- amorphous As39Te50Se11: an ML model of a learned potential dens. 5.23 g/cm3
- amorphous titanium silicon strontium oxynitride (Si/(Ti+Si+Sr) = 0.32, Sr/(Ti+Si+Sr) = 0.06, N/(N+O) = 0.06): an ML model of a learned potential dens. 3.59 g/cm3
- amorphous Ge31Si22Ga32Te15: an ML model of a learned potential dens. 4.73 g/cm3
- amorphous Ge0.25Si0.13As0.11Se0.46S0.05: an ML model of a learned potential dens. 3.95 g/cm3
- amorphous silicon lanthanum titanium oxynitride (La/(Si+La+Ti) = 0.19, Ti/(Si+La+Ti) = 0.05, N/(N+O) = 0.09): an ML model of a learned potential dens. 3.17 g/cm3
- amorphous Al0.57Mg0.27Si0.16O1.445: an ML model of a learned potential dens. 2.77 g/cm3
- amorphous Si0.59Y0.36Ti0.05O1.82: an ML model of a learned potential dens. 3.37 g/cm3
- amorphous As46Mg31Al23 oxide: an ML model of a learned potential dens. 3.39 g/cm3
- amorphous La52S48 oxynitride with 30% N: an ML model of a learned potential dens. 5.04 g/cm3
- amorphous Ta41La32Si27 oxide: an ML model of a learned potential dens. 5.90 g/cm3
- amorphous silicon yttrium oxynitride (Y/(Si+Y) = 0.15, N/(N+O) = 0.37): an ML model of a learned potential dens. 3.04 g/cm3
- amorphous As0.24Sb0.18Te0.58: an ML model of a learned potential dens. 5.74 g/cm3
- amorphous silicon yttrium scandium oxynitride (Y/(Si+Y+Sc) = 0.24, Sc/(Si+Y+Sc) = 0.12, N/(N+O) = 0.22): an ML model of a learned potential dens. 3.37 g/cm3
- amorphous Si0.15As0.32Te0.53: an ML model of a learned potential dens. 4.82 g/cm3
- amorphous La0.54Si0.39Ta0.07O1.765: an ML model of a learned potential dens. 5.14 g/cm3
- amorphous aluminum yttrium scandium magnesium oxynitride (Y/(Al+Y+Sc+Mg) = 0.32, Sc/(Al+Y+Sc+Mg) = 0.15, Mg/(Al+Y+Sc+Mg) = 0.04, N/(N+O) = 0.13): an ML model of a learned potential dens. 3.91 g/cm3
- amorphous Ge17Ga7Te36S40: an ML model of a learned potential dens. 4.12 g/cm3
- amorphous silicon aluminum yttrium oxynitride (Al/(Si+Al+Y) = 0.34, Y/(Si+Al+Y) = 0.08, N/(N+O) = 0.13): an ML model of a learned potential dens. 2.78 g/cm3
- amorphous silicon scandium magnesium aluminum oxynitride (Sc/(Si+Sc+Mg+Al) = 0.14, Mg/(Si+Sc+Mg+Al) = 0.1, Al/(Si+Sc+Mg+Al) = 0.08, N/(N+O) = 0.05): an ML model of a learned potential dens. 2.54 g/cm3
- amorphous Sb0.22Te0.78: an ML model of a learned potential dens. 6.09 g/cm3
- amorphous Ga0.04Ge0.07As0.15S0.74: an ML model of a learned potential dens. 2.54 g/cm3
- amorphous Mg0.54Ta0.34Sr0.12O1.51: an ML model of a learned potential dens. 5.45 g/cm3
- amorphous Ga0.09Ge0.09Sb0.06Se0.76: an ML model of a learned potential dens. 4.38 g/cm3
- amorphous silicon yttrium titanium oxynitride (Y/(Si+Y+Ti) = 0.25, Ti/(Si+Y+Ti) = 0.08, N/(N+O) = 0.35): an ML model of a learned potential dens. 3.43 g/cm3